Surrogate-model predictions

corundum (Al₂O₃), C–Mn defect pair (Cᵢ–Mn_Al) / estimated HSE06 hybrid DFT / binding energy (positive if they attract) (Mn_Al(0) + C_i(+2) → Mn_Al–C_i(+2)) 1.22 eV
monoclinic HfO2 in P21/c, interstitial Li next to interstitial Mn / ML-estimated HSE06 hybrid DFT / binding energy (positive if they attract) (Li_i(+1) + Mn_i(+3) → Li_i–Mn_i(+4)) -0.39 eV